Surrogate-model predictions

Compound  Symmetry  System  Theory  Remark  Result
ZnTe  F-43m  mobile interstitial H in charge state +1, zinc-blende  estimated r2SCAN  -  hopping barrier for long-range diffusion 0.48 eV
silicon  -  Ag_Si substitution next to a Sn_Si substitution  estimated HSE06  shallow levels aren't counted  ε(+1/0) referenced to the valence band edge 0.2 eV
zircon (ZrSiO4)  -  C_O-Sn_Si pair  ML-predicted HSE06  -  binding energy (positive if they attract) (C_O(0) + Sn_Si(0) → C_O–Sn_Si(0)) 0.82 eV
wurtzite GaN  -  nearest-neighbor pair of Li replacing a Ga atom and La on the Ga site  estimated HSE06  -  reaction energy gain for La_Ga(0) + Li_Ga(-2) → La_Ga–Li_Ga(-2) 0.28 eV
In2O3  Ia-3  Ga migration by the interstitial mechanism, bixbyite, charge +1  estimated r2SCAN  -  migration barrier 1.01 eV
wurtzite ZnO  P63mc  nearest-neighbour pair of the C_i defect and Zr substituting for Zn  ML-predicted HSE06  -  binding energy for all-neutral constituents 0.56 eV
HfZrO4  Pc  B in place of one Zr atom paired with Mn replacing a Zr atom, an ordered alloy  ML-predicted HSE06  -  binding energy (positive if they attract) (B_Zr(-1) + Mn_Zr(-3) → B_Zr–Mn_Zr(-4)) 0.15 eV
Si3N4  P63/m  interstitial C diffusion, β-phase, charge -2  ML-r2SCAN  -  migration energy 1.01 eV
rutile GeO2  -  P_Ge-Zn_Ge pair  estimated HSE06  shallow levels aren't counted  thermodynamic 0/-1 level above the valence band 0.95 eV
monoclinic HfO2  -  nearest-neighbour pair of substitutional Si on the O site and the In-on-Hf substitution  ML-HSE06  shallow levels aren't counted  -1/-2 thermodynamic level (from VBM) 3.55 eV
molybdenite (MoS2)  P63/mmc  La_Mo-Y_Mo pair  estimated HSE06  shallow levels aren't counted  ε(0/-1) − E_V 0.39 eV
InGaZnO4  P2/m  interstitial Si diffusion, ordered crystalline, charge 0  ML-estimated r2SCAN  -  kinetic barrier to long-range diffusion 0.85 eV
zinc-blende InP  F-43m  C_P-Cr_i pair  estimated HSE06  -  pair binding energy (C_P(-1) + Cr_i(+1) → C_P–Cr_i(0)) 0.66 eV
θ-Al2O3  C2/m  complex of phosphorus at an oxygen site and interstitial carbon  ML-estimated HSE06  -  complex binding energy for total charge +1 2.5 eV
SnO2  P42/mnm  vanadium migration by the interstitial mechanism, rutile, charge +2  ML-estimated r2SCAN  -  migration barrier 1.01 eV
monoclinic ZrO2  P21/c  Be_Zr-F_i complex  ML-HSE06  shallow levels aren't counted  location of ε(-1/-3) above the valence band edge 2.29 eV
zinc-blende silicon carbide  -  defect pair of a Bi-on-C substitution and a vanadium interstitial  surrogate HSE  -  complex binding energy (Bi<sub>C</sub> (q = +1) + vanadium<sub>i</sub> (q = +2) -> (Bi<sub>C</sub>–vanadium<sub>i</sub>) (q = +3), energy cost of separating the pair) -0.54 eV
2H-WSe2  -  nearest-neighbour configuration of O at a site normally held by Se and an interstitial Ni atom  ML-HSE06  -  complex binding energy for total charge 0 0.14 eV
α-quartz SiO2  -  one Ge atom in place of a host Si atom directly beside a single P atom replacing Si  ML-HSE06  -  energy released by the reaction Ge_Si(0) + P_Si(-1) → Ge_Si–P_Si(-1) 1.11 eV
Ge  Fd-3m  Ti_Ge-V_Ge pair in charge state -1, diamond-cubic  ML-predicted r2SCAN  -  migration energy 1.23 eV
β-gallia  -  missing Ga atom paired with vanadium at an interstitial site  ML-hybrid DFT (HSE06)  -  binding energy (positive if they attract) (v_Ga(-1) + vanadium_i(+3) → v_Ga–vanadium_i(+2)) 4.22 eV
cubic Y2O3  Ia-3  complex of tellurium at an oxygen site and an extra, interstitial hydrogen atom  surrogate HSE06  shallow levels aren't counted  depth of the +1/-1 level below the CBM 2.12 eV
wurtzite AlN  -  substitutional Na on the Al sublattice next to Y replacing an Al atom  ML-predicted HSE06  -  charge-neutral pair binding energy 0.21 eV
YOF  -  Ti interstitial with charge +2, rhombohedral  ML-r2SCAN  -  hopping barrier for long-range diffusion 1.8 eV
In0.5Ga0.5As, with In and Ga in alternate (001) planes (the real alloy is mostly random)  -  1NN complex of a single S atom replacing As with substitutional Sb on the In site  ML-estimated HSE06  -  binding energy of the pair in charge state +3 -0.98 eV
MgO  Fm-3m  phosphorus hopping via vacancies, rock-salt, on O's site, paired with a vacancy of O, charge +1  ML-predicted r2SCAN  -  migration barrier 2.95 eV
HfSiO4  -  B_i in charge state +1, zircon-type  ML-predicted HSE06  -  migration enthalpy 1.22 eV
hexagonal La2O3  -  O vacancy with Mn at an interstitial site as its nearest neighbour  estimated HSE06  shallow levels aren't counted  transition level above valence band (-2/-3) 5.04 eV
C  Fd-3m  nearest-neighbor pair of an extra, interstitial F atom and a Be_C substitution  surrogate HSE06  -  binding energy at E_F = mid-gap 0.65 eV
GaAs  F-43m  Fe interstitial, q = +3, zinc-blende  ML-predicted r2SCAN  -  migration energy 0.83 eV
ceria (CeO2)  Fm-3m  germanium replacing a cerium atom beside substitutional carbon on the cerium sublattice  ML-HSE06  -  binding energy (positive if they attract) (C_Ce(+1) + Ge_Ce(0) → C_Ce–Ge_Ce(+1)) 0.92 eV